Surrogate-model predictions for materials that may not exist (not simulated directly).

Q: What does ML-r2SCAN meta-GGA give for Si3BN5 in P-6, no. 174?
A: The estimated electronic band gap is 3.27 eV.

Q: What does ML-r2SCAN meta-GGA give for Ta2VNbC4 in R-3m, no. 166?
A: The estimated electronic band gap is 0.00 eV.